Task: estimate the ML-r2SCAN with hybrid band edges result for Ga0.7Hf0.3O1.65 deposited on 4H-SiC (remark: a learned potential made the glass; this method failed a lab check).
Answer: conduction band offset (CBO, Ga0.7Hf0.3O1.65 relative to 4H-SiC) -0.3 eV

Q: What does ML-r2SCAN+rVV10 give for L12 NbIr3(111) on top of tetragonal WSi2(110) (remark: this method failed a lab check)?
A: The work of separation W_sep is 5.5 J/m².

Q: What does ML-DFT-r2SCAN give for Bi4 F9 S3 [P1, no. 1]?
A: The hole eff. mass is 4 mₑ.

Task: estimate the ML-r2SCAN+rVV10 result for a-Al2O3–SiO2–HfO2 (36.1 mol% Al2O3, 43.5 mol% SiO2, 20.4 mol% HfO2) (remark: a learned potential made the glass).
Answer: energy of formation -3.2 eV/atom

Q: What does ML-r2SCAN+rVV10 give for H8 O5 Si5 [C2, no. 5]?
A: The ΔH_f is -1.1 eV/atom.

Q: What does ML-r2SCAN with HSE06's shift give for a-HfO2–Ta2O5–La2O3 (94.7 mol% HfO2, 3.2 mol% Ta2O5, 2.1 mol% La2O3) (remark: a learned potential made the glass; this method failed a lab check)?
A: The estimated optical gap E_opt from Tauc extrapolation is 5.2 eV.

Q: What does ML-r2SCAN+rVV10 give for tetragonal TaAs(103) on top of cubic MgSe(100) (remark: this method failed a lab check)?
A: The work of separation W_sep is 0.4 J/m².

Q: What does ML-DFT-r2SCAN give for YScMo2Se8 [I-4m2]?
A: The estimated VBM–CBM gap is 0.0 eV.